Approximate values: calculated results with some random noise added.

Evaluating the E_b (In_Hf^+ + La_Hf^0 → (In_Hf-La_Hf)^+, energy cost of separating the pair) for In replacing Hf neighboring La replacing Hf in monoclinic HfO2 (remark: the host may rearrange around In_Hf–La_Hf(+1); a lower state of In_Hf–La_Hf(+1) may be missing; the host may rearrange around In_Hf(+1)) with approximate HSE gives 0.9 eV.
Note that the approximate HSE E_b (E_F = E_v + E_g/2, energy cost of separating the pair) for In replacing Zn neighboring N replacing Se in cubic ZnSe is 0.88 eV.
For Li on Ga's site next to Li on Ga's site in wurtzite GaN (P63mc) (remark: the host may rearrange around Li_Ga–Li_Ga(-1)), the approximate HSE E_b (Li_Ga^- + Li_Ga^0 → (Li_Ga-Li_Ga)^-, energy cost of separating the pair) is 0.84 eV.
Question: For S replacing O neighboring Zr replacing Ga in β-Ga2O3 (C2/m, #12) (remark: S_O–Zr_Ga(+5) may not be converged; the host may rearrange around S_O–Zr_Ga(+5); S_O(+4) may not be converged; the host may rearrange around S_O(+4)), what is the E_b (S_O^4+ + Zr_Ga^+ → (S_O-Zr_Ga)^5+, energy cost of separating the pair) in approximate PBE0? Answer: about -1.3 eV.
Using approximate HSE, we find that the E_b (N_As^0 + V_As^+ → (N_As-V_As)^+, energy cost of separating the pair) for N replacing As neighboring the As vacancy in zinc-blende GaAs (F-43m, #216) (remark: N_As–v_As can rearrange into a lower defect; v_As can rearrange into a lower defect) is 0.2 eV.
Estimated E_b (La_Hf^- + H_i^+ → (La_Hf-H_i)^0, energy cost of separating the pair) for La on Hf's site next to interstitial H in HfSiO4 (I41/amd) (approximate r²SCAN): 0.7 eV.
[approximate HSE] The E_b (n-type limit, E_F = E_c, energy cost of separating the pair) for Si on C's site next to interstitial H in C (Fd-3m) is about -0.09 eV.
Method: approximate HSE; property: E_b (C_O^+ + Li_Ga^2- → (C_O-Li_Ga)^-, energy cost of separating the pair); structure: C replacing O neighboring Li replacing Ga in β-Ga2O3 (C2/m, #12) (remark: C_O–Li_Ga(-1) has rearranged away from the named sites); value: about 1.41 eV.
The table lists the approximate HSE E_b (C_O^4+ + N_O^- → (C_O-N_O)^3+, energy cost of separating the pair) for C replacing O neighboring N replacing O in monoclinic ZrO2 (remark: the host may rearrange around C_O(+4); a level of C_O–N_O may be missing) as 3.00 eV.
Note that the approximate HSE E_b (Si_Al^+ + V_Al^+ → (Si_Al-V_Al)^2+, energy cost of separating the pair) for Si replacing Al neighboring the Al vacancy in rhombohedral LaAlO3 (R-3c, #167) (remark: the host may rearrange around Si_Al–v_Al(+2); the host may rearrange around v_Al(+1)) is 0.4 eV.
